Task: estimate the ML-r2SCAN meta-GGA result for Zn3Sc4O9 (space group R-3).
Answer: mean linear thermal expansion at 300 K 6.3 ppm/K

Q: What does ML-HSE06 on a learned potential's paths give for migration of the mercury interstitial in Hg3Ga2S6 (space group C2) (ion charge: 2, path: the easiest)?
A: The migration barrier is 0.56 eV.

Q: What does ML-r²SCAN with HSE06 band edges give for Ra_Li in Li4RaB2N4 (space group P3221) (remark: further charges may be stable)?
A: The transition level above valence band (+1/0) is 3.38 eV.

Task: estimate the ML-r2SCAN meta-GGA result for the (11-21) facet of Sc4InSnC2 (space group P-6m2).
Answer: work function 3.34 eV

Q: What does ML-r2SCAN meta-GGA give for MnCa6Zn (space group P4/mmm)?
A: The energy of formation is 0.02 eV/atom.

Task: estimate the ML-HSE06 on a learned potential's paths result for migration of the boron interstitial in BaAcBS4 (space group P21/m) (ion charge: 1, path: the easiest).
Answer: migration barrier 0.74 eV

Q: What does ML-r2SCAN meta-GGA give for a crystalline IrRu/a-HfO2 gate stack (remark: a learned potential made the glass; this method failed a lab check)?
A: The effective work function is 4.79 eV.

Q: What does ML-r²SCAN+rVV10 give for C13H14BrNO (space group P21)?
A: The mean electron mass is 5.7 m_e.

Task: estimate the ML-r²SCAN+rVV10 result for melt-quenched amorphous ZrO2-HfO2-Nb2O5 (molar ratio 49.4:35.6:14.9) (remark: a learned potential made the glass).
Answer: formation energy -3.45 eV/atom

Q: What does ML-r2SCAN meta-GGA give for crystalline TaWC2 on amorphous ZrO2 (remark: a learned potential made the glass)?
A: The unrelaxed work of separation is 1.92 J/m².

Q: What does ML-HSE06 hybrid DFT give for Sr2InO3F (space group P4/nmm)?
A: The estimated band gap is 3.59 eV.

Q: What does ML-r2SCAN meta-GGA give for a-SiO2/(Li,Ti)Ox/a-HfO2 (Li:Ti = 50:50 in the interlayer) (remark: a learned potential made the glass; this method failed a lab check; the HfO2 is largely crystalline)?
A: The threshold shift is -0.628 V.

Q: What does an ML model of a dielectric-dependent hybrid + spin-orbit coupling give for K0.5Ag0.5Ta0.5Nb0.5O3/CaZrO3 on YInO3(001) (remark: this method failed a lab check)?
A: The electron barrier from the first layer into the second is 2.39 eV.

Q: What does ML-r2SCAN meta-GGA give for crystalline TiW on amorphous Al2O3 with 7 O/nm² between them (remark: a learned potential made the glass; this method failed a lab check)?
A: The effective work function is 4.44 eV.

Q: What does ML-r2SCAN meta-GGA give for C5H9N3O (space group P21/c)?
A: The electronic permittivity by r2SCAN is 2.62.

Task: estimate the ML-RPBE result for the (001) surface of Ca2FeN2 (space group Pnma).
Answer: adsorption energy of CO by RPBE -1.08 eV

Q: What does ML-r2SCAN meta-GGA give for the HfOs/β-Ga2O3(100) metal-semiconductor junction?
A: The interface energy is -1.78 J/m².

Task: estimate the ML-HSE06 hybrid DFT result for RuSn7O16 (space group Immm).
Answer: static permittivity 12.2

Q: What does ML-r2SCAN meta-GGA give for melt-quenched amorphous Fe56W26N18 (remark: a learned potential made the glass)?
A: The formation energy is 0.16 eV/atom.

Task: estimate the ML-r2SCAN meta-GGA result for BaMg2RhH8 (space group P-3m1).
Answer: estimated band gap 0.00 eV

Task: estimate the ML-r2SCAN meta-GGA result for the (10-12) facet of Ni4GaC2 (space group P63/mmc).
Answer: surface energy 1.66 J/m2

Q: What does ML-r²SCAN+rVV10 give for bilayer Cu2WS4 (remark: this method failed a lab check)?
A: The work of separation is 0.274 J/m².

Task: estimate the ML-r²SCAN+rVV10 result for CsMnP (space group R3m).
Answer: energy of formation -0.59 eV/atom

Task: estimate the ML-r²SCAN+rVV10 with HSE06 band edges result for Cmcm Ca3VN3(100) on F-43m BeTe(110).
Answer: valence offset (film less substrate) 1.14 eV